Surrogate-model predictions

BN [F-43m], C_B-Cl_i complex by ML-predicted HSE06 => binding energy in the neutral charge state 3.12 eV
rock-salt MgO, iron atom occupying a magnesium site paired with a P_Mg substitution by ML-estimated HSE06 => defect-pair binding energy for Fe_Mg(+1) + P_Mg(+2) → Fe_Mg–P_Mg(+3) 0.07 eV
α-SnO, first-neighbour pair formed by Mg at a site normally held by Sn and Be substituting for Sn by ML-estimated HSE06 => complex binding energy for total charge -2 0.23 eV
monoclinic ZrO2, interstitial C next to interstitial Cr by ML-HSE06 => binding energy (positive if they attract) (between neutral defects) 1.99 eV